Estimated by a model fitted to DFT

- sapphire (Al2O3), carbon on the oxygen site paired with a Cu_i interstitial: ML-estimated HSE06 binding energy in the neutral charge state 5.65 eV
- monoclinic ZrO2 (P21/c), interstitial Mn in the first coordination shell of N at an interstitial site: ML-HSE06 binding energy (positive if they attract) (Mn_i(0) + N_i(-1) → Mn_i–N_i(-1)) 1.06 eV
- β-Ga2O3, nearest-neighbour pair of a single Ga interstitial and one I atom in place of a host O atom: estimated HSE06 (remark: shallow levels aren't counted) E(+5/+4) − E_VBM 0 eV
- silicon, P_Si-Ti_Si complex: ML-estimated HSE06 binding energy in the neutral charge state 0.31 eV
- α-quartz SiO2, interstitial H with charge -1: ML-HSE06 migration barrier 0.69 eV
- monoclinic HfO2, 1NN complex of As on the Hf sublattice with one O atom in an interstitial position: ML-predicted HSE06 binding energy of the neutral pair 1.25 eV
- hexagonal La2O3 (P-3m1), C on O's site next to Ga on La's site: ML-estimated HSE06 association energy for C_O(+6) + Ga_La(0) → C_O–Ga_La(+6) 1.53 eV
- BN, Cu in interstitial configuration in the -1 charge state, hexagonal: estimated r2SCAN migration barrier 0.12 eV
- rock-salt MgO, substitutional K on the Mg site and one Cl atom in an interstitial position on neighbouring sites: ML-predicted HSE06 (remark: shallow levels aren't counted) ε(+1/0) − E_V 0.5 eV
- molybdenite (MoS2) (P63/mmc), B occupying one Mo site and substitutional Li on the Mo site on neighbouring sites: surrogate HSE06 E_B (neutral) 1.49 eV
- tetragonal SrTiO3, Ag_Ti-Mn_Ti pair: surrogate HSE06 equilibrium binding energy at mid-gap -0.08 eV
- garnet Y3Al5O12, diffusing N interstitials with charge +1: surrogate r2SCAN migration energy 1.29 eV